Calculated results with some random noise added

formula, space group, case, theory, remark, result
hafnium dioxide, P21/c, "silver hopping between interstitial positions, monoclinic, doubly positive, unpaired electrons: 1", approximate r2SCAN meta-GGA, -, migration energy in the (1 0 0) plane 2.84 eV
calcium difluoride, Fm-3m, "hafnium hopping between interstitial positions, fluorite-type, net charge +4", approximate r2SCAN meta-GGA, "3 of the search's elastic bands or relaxations gave no result, which could hide a lower path; In r2SCAN a form with the displaced host atom further from the guest, or the host further rearranged, lies up to 0.7 eV below the lowest compact form; The r2SCAN search in 324 sites also met a path whose top is at only about 2.3 eV", three-dimensional migration energy 2.41 eV
Al2O3, C2/m, "H migration by the interstitial mechanism, θ-phase, charge +1", approximate r2SCAN meta-GGA, -, migration barrier Em in the [0 1 0] direction 0.16 eV
ZnSe, F-43m, "Na migration by the interstitial mechanism, zinc-blende, charge +1", approximate r2SCAN meta-GGA, -, three-dimensional migration energy 0.76 eV
titania, I41/amd, "diffusion of titanium-site gallium via titanium vacancies, anatase, net charge -5", approximate HSE06 hybrid DFT, "The guest and the vacancy have formal charges of one sign, so they may repel, and be kept together only by the definition", migration barrier Em in the [0 1 0] direction 2.44 eV
MoS2, P63/mmc, "Zn migration by the interstitial mechanism, bulk 2H, charge +2", approximate r2SCAN meta-GGA, -, migration energy in the (0 0 1) plane 0.14 eV
ordered In0.5Ga0.5As, P-4m2, "hafnium hopping between interstitial positions, ordered zinc-blende, doubly positive", approximate r2SCAN meta-GGA, -, migration energy in the (0 0 1) plane 1.27 eV
zinc(II) oxide, P63mc, "silver hopping between interstitial positions, wurtzite, singly positive", approximate HSE06 hybrid DFT, -, migration energy in the (0 0 1) plane 1.09 eV
SnO, P4/nmm, "He migration by the interstitial mechanism, tetragonal, charge 0", approximate r2SCAN meta-GGA, -, migration energy in the (0 0 1) plane 0.92 eV
Y2O3, Ia-3, "Ag migration by the interstitial mechanism, bixbyite, charge +1", approximate r2SCAN meta-GGA, -, three-dimensional migration energy 0.16 eV
ZnS, F-43m, "Br migration by the interstitial mechanism, zinc-blende, charge -1", approximate r2SCAN meta-GGA, -, three-dimensional migration energy 0.01 eV
titanium, P63/mmc, "carbon hopping between interstitial positions, hcp", approximate r2SCAN meta-GGA, -, migration energy in the (0 0 1) plane 1.77 eV
aluminium arsenide, F-43m, "diffusion of arsenic-site tellurium via arsenic vacancies, zinc-blende, net charge 0", approximate r2SCAN meta-GGA, -, three-dimensional migration energy 2.99 eV
TaC, Fm-3m, "H migration by the interstitial mechanism, rock-salt", approximate r2SCAN meta-GGA, -, three-dimensional migration energy 0.11 eV
niobium metal, Im-3m, "nitrogen hopping between interstitial positions, bcc", approximate r2SCAN meta-GGA, -, three-dimensional migration energy 0.76 eV
germanium oxide, P3121, "carbon hopping between interstitial positions, α-quartz, net charge 0", approximate r2SCAN meta-GGA, -, migration barrier Em in the [0 0 1] direction 2.6 eV